Estimates, from a fitted model

Columns: ML-estimated Young's modulus [gigapascals]; ML-estimated Debye temperature [K]; ML-estimated heat of formation [eV per atom]; ML-estimated volume per atom [Å^3]
Er₂Zr₂O₇, 234 515 -3.8 12.96
V7Co6, 199 438 -0.18 12.25
Sm₂Hf₂O₇, 235 459 -3.8 13.51
Mg₀.₃₈Co₀.₆₂, 122 388 -0.05 14.02
TiIrNi, 272 373 -0.63 13.65
Cs₈Na₂P₃H₂₇, 16.2 178 -0.30 18.50
rhombohedral Ni₃O (R3̄m), 177 384 -0.44 10.11
CsRb₂, 2.06 48.9 -0.04 98.0